Values estimated by a neural network for real and hypothetical materials (not first-principles results)

When C5H8N12O5 (P-1) is calculated with ML-r²SCAN+rVV10 shifted to the HSE06 gap, the birefringence at 589 nm is 0.43.
We ran ML-r2SCAN on Fe₆CrGe₄Si₂ (P6/mmm) and found that its interband ε2 (2 eV) is 19.9.
When LaCaSr₂Te₄ (P2/m) is calculated with ML-r²SCAN+rVV10, the Poisson ratio is 0.254.
We ran ML-r2SCAN on MoZnCa₂O₆ (P2₁/c) and found that its vibrational free energy (200 K) is 50.9 meV/atom.
When Sn on Sb's site in Sr3Ga3SbSi2O14 (P321) is calculated with ML-r²SCAN with HSE06 band edges (remark: further charges may be stable), the transition level below conduction band (0/-1) is 4.15 eV.
When AlLi₃H₆ (P2₁/c) is calculated with ML-r2SCAN, the hydrostatic bulk modulus is 38 GPa.
When amorphous Al54Hf36Co10 oxide is calculated with ML-r²SCAN with HSE06's shift (remark: a learned potential made the glass; this method failed a lab check), the refractive index at 633 nm is 1.893.
We ran ML-r2SCAN on Ir₃MnBi₂As₄ (P4̄m2) and found that its largest spin moment within a sphere is 3.74 μB.